Estimates for ideal, clean interfaces

compound	theory	remark	interfacial work of separation [J m⁻²]
YAlO₃(001) covered by Ni(001)	estimated r2SCAN+rVV10	this method failed a lab check: a work of adhesion's change between two substrates	1.76
4H-structured SiC(101̄0) covered by Zn(0001)	estimated r2SCAN+rVV10	this method failed its lab check	2.01
ErMg(100) on KPrO₂(101̄4)	estimated r2SCAN+rVV10	this method failed a lab check: work of separation	1.27
Pd₁₆S₇(110) on Na₂S(110)	estimated r2SCAN+rVV10	this method failed a lab check: work of separation	1.21